# Approximate values from a learned model for real and hypothetical materials (not simulated directly)

When Y6RuO12 (R-3) is calculated with ML-DFT (r2SCAN) (remark: without LO-TO splitting), the highest optical phonon frequency at Γ is 686 cm^-1. We ran ML-r2SCAN+rVV10 on C<sub>8</sub>H<sub>7</sub>BrO<sub>3</sub> (C2/c, #15) and found that its electron effective mass is 5.2 m₀. When Sn<sub>5</sub>GaV<sub>7</sub> (P4/mmm, #123) is calculated with ML-DFT (r2SCAN), the formation enthalpy is -0.13 eV per atom. We ran ML-DFT (r2SCAN) on a single copper impurity atom in ω-Ti and found that its heat of solution with respect to the pure elemental solute is 0.43 eV. When NiSi3 on amorphous HfSiO4 with 4.5 O/nm² between them is calculated with ML-DFT (r2SCAN) (remark: a learned potential made the glass), the unrelaxed work of separation is 1.79 J m⁻². We ran an ML model of the study of adsorption in HSE06 (starting from r2SCAN+rVV10's structures) on the (0001) surface plane of K<sub>2</sub>TeCl<sub>6</sub> (R-3, #148) and found that its ΔE<sub>ads</sub>(CO) at the HSE06 level is -0.03 eV. We ran ML-DFT (r2SCAN) on a single ruthenium impurity atom in Al and found that its heat of solution with respect to the pure elemental solute is -1.84 eV. When Pnma Sb2Se3(100) on P-3m1 Ba3MgTa2O9(01-11), fit 3 is calculated with ML-r2SCAN+rVV10 with HSE06 band edges, the VBM of Sb<sub>2</sub>Se<sub>3</sub> relative to Ba<sub>3</sub>MgTa<sub>2</sub>O<sub>9</sub> is 1.93 eV. We ran ML-DFT (r2SCAN) on BaCa<sub>2</sub>Th<sub>2</sub>O<sub>6</sub>F<sub>2</sub> (Pnma, #62) (at 300 K) and found that its isotope-pure lattice thermal conductivity (LTC) is 1.81 W/m·K. We ran ML-DFT (r2SCAN) on Ag with H in solid solution (600 K) and found that its ΔG<sub>seg</sub> at grain boundaries is 0.00 eV. We ran ML-r2SCAN+rVV10 on Sc<sub>4</sub>TlTe<sub>3</sub> (I4/mmm, #139) and found that its predicted band gap E<sub>g</sub> is 0.00 eV. We ran ML-DFT (r2SCAN) on CuNp<sub>3</sub>Na<sub>4</sub>S<sub>7</sub> (Pbca, #61) (at 300 K) and found that its isotope-pure lattice thermal conductivity (LTC) is 1.42 W/m·K.